orthorhombic HfMgSe3 (Fddd, no. 70), Hf_Se + Se_Hf antisite pair, charge: 0
functional: ML-r2SCAN+rVV10
energy to exchange two nearby atoms: 7.67 eV

orthorhombic Cd3BeHo4Te2S8 (Immm, no. 71), Ho_S + S_Ho antisite pair, charge: 0
functional: ML-r2SCAN+rVV10
energy to exchange two nearby atoms: 5.73 eV

Ga2Ca3Si3O12 garnet, Ga_Si + Si_Ga antisite pair, charge: 0
functional: ML-DFT-r2SCAN
energy to exchange two nearby atoms: 1.54 eV

tetragonal Ga3Zn2Ge5 (P-42m, no. 111), Zn_Ge + Ge_Zn antisite pair, charge: 0
functional: ML-DFT-r2SCAN
energy to exchange two nearby atoms: 0.21 eV

trigonal GeS2 (P-3m1, no. 164), Ge_S + S_Ge antisite pair, charge: 0
functional: ML-r2SCAN+rVV10
energy to exchange two nearby atoms: 3.41 eV

tetragonal Cu2SrSb2 (I4/mmm, no. 139), Cu_Sb + Sb_Cu antisite pair, charge: 0
functional: ML-DFT-r2SCAN
energy to exchange two nearby atoms: 1.64 eV

orthorhombic Mg4Zr3Si4 (Immm, no. 71), Mg_Si + Si_Mg antisite pair, charge: 0
functional: ML-DFT-r2SCAN
energy to exchange two nearby atoms: 1.68 eV

orthorhombic Nb2As2Ru3Rh (Cmmm, no. 65), Rh_As + As_Rh antisite pair, charge: 0
functional: ML-DFT-r2SCAN
energy to exchange two nearby atoms: 1.42 eV

monoclinic PdNi3Ge4 (P21/m, no. 11), Ni_Pd + Pd_Ni antisite pair, charge: 0
functional: ML-DFT-r2SCAN
energy to exchange two nearby atoms: 0.12 eV

SrCaSi (Pnma), Ca and Sr on each other's sites, charge: 0
functional: ML-DFT-r2SCAN
energy to exchange two nearby atoms: 0.35 eV

hexagonal ZnTi2B2 (P-6m2, no. 187), Ti_Zn + Zn_Ti antisite pair, charge: 0
functional: ML-DFT-r2SCAN
energy to exchange two nearby atoms: 2.59 eV

GdInGa3Cu5 (P-6), In and Ga on each other's sites, charge: 0
functional: ML-DFT-r2SCAN
energy to exchange two nearby atoms: 0.09 eV

orthorhombic Pt2Mo (Immm, no. 71), Mo_Pt + Pt_Mo antisite pair, charge: 0
functional: ML-DFT-r2SCAN
energy to exchange two nearby atoms: 1.41 eV

tetragonal Pb2SnZr5 (I4/mcm, no. 140), Sn_Pb + Pb_Sn antisite pair, charge: 0
functional: ML-DFT-r2SCAN
energy to exchange two nearby atoms: 0.33 eV

cubic Sn4Co3Th3 (I-43d, no. 220), Sn_Th + Th_Sn antisite pair, charge: 0
functional: ML-DFT-r2SCAN
energy to exchange two nearby atoms: 2.40 eV

orthorhombic ordered YAs0.25P0.75 (Cmmm, no. 65), Y_As + As_Y antisite pair, charge: 0
functional: ML-DFT-r2SCAN
energy to exchange two nearby atoms: 6.80 eV

monoclinic C12H12N2O4 (Cc, no. 9), N_H + H_N antisite pair, charge: 0
functional: ML-DFT-r2SCAN
energy to exchange two nearby atoms: 0.43 eV

tetragonal SnS2 (I4/mcm, no. 140), Sn_S + S_Sn antisite pair, charge: 0
functional: ML-r2SCAN+rVV10
energy to exchange two nearby atoms: 2.87 eV

tetragonal Zr2MgO4 (I41/a, no. 88), Mg_Zr + Zr_Mg antisite pair, charge: 0
functional: ML-r2SCAN+U
energy to exchange two nearby atoms: 0.84 eV

tetragonal KTeF5 (P4/nmm, no. 129), Te_F + F_Te antisite pair, charge: 0
functional: ML-r2SCAN+rVV10
energy to exchange two nearby atoms: 3.20 eV

tetragonal Au2CaGe2 (I4/mmm, no. 139), Au_Ge + Ge_Au antisite pair, charge: 0
functional: ML-DFT-r2SCAN
energy to exchange two nearby atoms: 0.61 eV

monoclinic V2CuSe4 (Pm, no. 6), Cu_Se + Se_Cu antisite pair, charge: 0
functional: ML-r2SCAN+rVV10
energy to exchange two nearby atoms: 2.56 eV

Ca3Ir (Pnma), Ir and Ca on each other's sites, charge: 0
functional: ML-DFT-r2SCAN
energy to exchange two nearby atoms: 3.58 eV

PdSn (Pnma), Pd and Sn on each other's sites, charge: 0
functional: ML-DFT-r2SCAN
energy to exchange two nearby atoms: 2.27 eV

hexagonal CNb3S6 (P6322, no. 182), Nb_C + C_Nb antisite pair, charge: 0
functional: ML-DFT-r2SCAN
energy to exchange two nearby atoms: 3.82 eV

triclinic C14H14N2O3 (P-1, no. 2), N_C + C_N antisite pair, charge: 0
functional: ML-DFT-r2SCAN
energy to exchange two nearby atoms: 0.51 eV

Tl2Te5 (P-6m2), Tl and Te on each other's sites, charge: 0
functional: ML-r2SCAN+rVV10
energy to exchange two nearby atoms: 0.75 eV

CeS2 (Pnma), Ce and S on each other's sites, charge: 0
functional: ML-DFT-r2SCAN
energy to exchange two nearby atoms: 5.90 eV

orthorhombic Er3NiSn2 (Pnma), Sn–Er antisite pair, charge: 0
functional: ML-DFT-r2SCAN
energy to exchange two nearby atoms: 3.39 eV

orthorhombic Sn3Rh2 (Cmce, no. 64), Sn_Rh + Rh_Sn antisite pair, charge: 0
functional: ML-DFT-r2SCAN
energy to exchange two nearby atoms: 2.56 eV

monoclinic Al4Si6S18 (C2, no. 5), Si_S + S_Si antisite pair, charge: 0
functional: ML-r2SCAN+rVV10
energy to exchange two nearby atoms: 4.56 eV

CaLa7Pd28Au4 (I4/mmm), Pd and La on each other's sites, charge: 0
functional: ML-DFT-r2SCAN
energy to exchange two nearby atoms: 2.65 eV